Estimated by a model fitted to DFT

With ML-r2SCAN+rVV10, we obtain for a MgNb$_{2}$O$_{6}$(100)/ZnFe$_{2}$O$_{4}$(111) stack a work of interfacial separation of 0.91 J m-2.

Calculations on R-3m TlBiS2(10-14) on Fm-3m CsF(110) with ML-r2SCAN+rVV10 yield a work of interfacial separation of 0.43 J m-2.

With ML-r2SCAN+rVV10, we obtain for a B$_{13}$C$_{2}$(01$\bar{1}$5)/Ru(0001) stack a work of interfacial separation of 4.37 J m-2.

With ML-r2SCAN+rVV10, we obtain for P6/mmm YB2(11-20) on P21/m ZrTe3(001) a work of interfacial separation of 1.86 J m-2.

Calculations on a Zr$_{3}$Te(110)/AgCl(110) stack with ML-r2SCAN+rVV10 (remark: this method failed a lab check: work of separation) yield a work of interfacial separation of 3.13 J m-2.

Calculations on Pmmn Cu3Sn(001) on P21/c Ca3WO6(001) with ML-r2SCAN+rVV10 (remark: this method failed a lab check: work of separation) yield a work of interfacial separation of 0.92 J m-2.

With ML-r2SCAN+rVV10, we obtain for I4/mmm TiAl3(101) on I4/mcm CuAl2(211) a work of interfacial separation of 2.96 J m-2.

Calculations on R-3m SrSn2As2(0001) on Ibam V6Si5(011) with ML-r2SCAN+rVV10 yield a work of interfacial separation of 1.29 J m-2.

Calculations on a cubic TaN(100)/SrGa$_{4}$(112) stack with ML-r2SCAN+rVV10 yield a work of interfacial separation of 1.59 J m-2.

With ML-r2SCAN+rVV10, we obtain for a CuCl(110)/Y$_{3}$TaO$_{7}$(100) stack a work of interfacial separation of 0.36 J m-2.

With ML-r2SCAN+rVV10, we obtain for a ZrSi$_{2}$(001)/cubic ZrO$_{2}$(111) stack (remark: this method failed a lab check: work of separation) a work of interfacial separation of 1.2 J m-2.

With ML-r2SCAN+rVV10, we obtain for a CuAu(110)/CrB(010) stack a work of interfacial separation of 3.2 J m-2.